Surrogate-model predictions

Calculations on Nb(i) migration in GaN (gallium nitride) (triply positive) with ML-r²SCAN yield a migration barrier of 1.64 eV.

With surrogate r²SCAN, we obtain for Si(i) migration in ZnO (zinc oxide) (doubly positive) a migration barrier of 1 eV.

With ML-r²SCAN, we obtain for Be(i) migration in bulk 2H-tungsten diselenide (P6_3/mmc, no. 194) (net charge 0) a migration barrier of 1.08 eV.

With ML-r²SCAN, we obtain for Be migration by the interstitial mechanism in GaAs (F-43m) (zinc-blende, charge 0) a migration barrier of 0.81 eV.

With ML-estimated r²SCAN, we obtain for Ge(i) migration in θ-alumina (C2/m, no. 12) (doubly positive) a migration barrier of 0.84 eV.

With estimated r²SCAN, we obtain for W migration by the interstitial mechanism in Y3Al5O12 (Ia-3d) (garnet, charge +2) a migration barrier of 1.44 eV.

With surrogate HSE06, we obtain for Al(i) migration in InP (indium phosphide) (triply positive) a migration barrier of 1.5 eV.

With surrogate r²SCAN, we obtain for Br migration by the vacancy mechanism in BeO (P63mc) (wurtzite, on O's site, paired with a vacancy of O, charge +1) a migration barrier of 5.3 eV.